β-Al0.5In0.25Ga1.25O3/β-(Al0.75In0.25)2O3 heterostructure, strained to β-Al0.25Ga1.75O3 (−201) by an ML model of a dielectric-dependent hybrid + SOC (remark: this method failed a lab check) → VBM of β-Al0.5In0.25Ga1.25O3 relative to β-Al1.5In0.5O3 0.20 eV